Machine-learning estimates, not calculations

ML-predicted HSE06 gives a complex of a Si_Hf substitution and interstitial Be in monoclinic HfO2 (remark: shallow levels aren't counted) a transition level above valence band (0/-1) of 5.12 eV.
ML-predicted HSE06 gives the nearest-neighbour configuration of a single Si vacancy and interstitial Cu in diamond cubic Si (space group Fd-3m) (remark: shallow levels aren't counted) a location of ε(0/-1) above the valence band edge of 0.66 eV.